crystal & method & φBn [eV] \\
\hline
AgMg (110) deposited on GaN (10−10) (wurtzite type) & ML-r²SCAN+rVV10 with HSE06 band edges & 1.40 \\